Within ML-HSE, amorphous Si44Ta32Y21Sc3 oxynitride with 22% N (remark: a learned potential made the glass) is found to have an estimated gap with tail states of 3.94 eV.

Within ML-r²SCAN+D3, amorphous La37Ga7Te56 (remark: a learned potential made the glass) is found to have an estimated gap without tail states of 2.05 eV.

melt-quenched amorphous Te-As-Se (26 at.% As and 9 at.% Se, balance Te) was studied in ML-r²SCAN+D3 (remark: a learned potential made the glass), where its estimated gap without tail states equals 0.99 eV.

melt-quenched amorphous Se-As-Te-Sb-Si (17 at.% As, 16 at.% Te, 14 at.% Sb and 8 at.% Si, balance Se) was studied in ML-r²SCAN+D3 (remark: a learned potential made the glass), where its estimated gap without tail states equals 1.52 eV.

Within ML-r²SCAN, melt-quenched amorphous Si30Al7.8Y1.2O36.7N24.4 (remark: a learned potential made the glass) is found to have an estimated gap with tail states of 3.59 eV.

Within ML-r²SCAN, amorphous Si49Al24Ta15Y12 oxynitride with 20% N (remark: a learned potential made the glass) is found to have an estimated gap with tail states of 3.16 eV.

amorphous As30Ga5Se65 was studied in ML-HSE (remark: a learned potential made the glass), where its estimated gap without tail states equals 2.11 eV.

amorphous Sb41Ga15Se44 was studied in ML-r²SCAN+D3 (remark: a learned potential made the glass), where its estimated gap without tail states equals 1.26 eV.

Within ML-r²SCAN+D3, melt-quenched amorphous S-As-Te-Ge (22 at.% As, 19 at.% Te and 18 at.% Ge, balance S) (remark: a learned potential made the glass) is found to have an estimated gap without tail states of 1.58 eV.

Within ML-r²SCAN+D3, melt-quenched amorphous Te-Ge-Sb (27 at.% Ge and 9 at.% Sb, balance Te) (remark: a learned potential made the glass) is found to have an estimated gap without tail states of 0.91 eV.

Within ML-r²SCAN, melt-quenched amorphous Si-Mg-Sr-O (cation ratio Si:Mg:Sr = 89:6:5) (remark: a learned potential made the glass) is found to have an estimated gap with tail states of 4.62 eV.

melt-quenched amorphous tantalum lanthanum silicon oxide (Ta0.52La0.26Si0.22O2.13) was studied in ML-HSE (remark: a learned potential made the glass), where its estimated gap with tail states equals 5.02 eV.

Within ML-HSE, amorphous Si59Y33Sr8 oxynitride with 30% N (remark: a learned potential made the glass) is found to have an estimated gap with tail states of 4.46 eV.

Within ML-HSE, melt-quenched amorphous Ge-Ta-O (cation ratio Ge:Ta = 85:15) (remark: a learned potential made the glass) is found to have an estimated gap with tail states of 4.90 eV.

Within ML-HSE, melt-quenched amorphous magnesium silicon aluminum oxide (Mg0.46Si0.28Al0.26O1.41) (remark: a learned potential made the glass) is found to have an estimated gap with tail states of 5.16 eV.

Within ML-r²SCAN, melt-quenched amorphous tantalum aluminum oxide (Ta0.59Al0.41O2.09) (remark: a learned potential made the glass) is found to have an estimated gap with tail states of 3.72 eV.

melt-quenched amorphous Al14.5Si10.2Ta10.6O57N7.8 was studied in ML-HSE (remark: a learned potential made the glass), where its estimated gap with tail states equals 4.11 eV.

Within ML-HSE, melt-quenched amorphous GaSi2S7 (remark: a learned potential made the glass) is found to have an estimated gap without tail states of 3.19 eV.

amorphous S94Al6 oxide was studied in ML-HSE (remark: a learned potential made the glass), where its estimated gap with tail states equals 5.38 eV.

Within ML-r²SCAN, melt-quenched amorphous Si18.7La17.9Ti1.5O51.4N10.5 (remark: a learned potential made the glass) is found to have an estimated gap with tail states of 3.16 eV.

Within ML-r²SCAN, amorphous Si85Ti15 oxynitride with 26% N (remark: a learned potential made the glass) is found to have an estimated gap with tail states of 2.07 eV.

Within ML-HSE, melt-quenched amorphous Se-As-Ge-Te (32 at.% As, 19 at.% Ge and 10 at.% Te, balance Se) (remark: a learned potential made the glass) is found to have an estimated gap without tail states of 1.86 eV.

melt-quenched amorphous Se-Te-Si (12 at.% Te and 3 at.% Si, balance Se) was studied in ML-r²SCAN+D3 (remark: a learned potential made the glass), where its estimated gap without tail states equals 1.43 eV.

Within ML-HSE, amorphous Se71Y29 oxynitride with 12% N (remark: a learned potential made the glass) is found to have an estimated gap with tail states of 3.98 eV.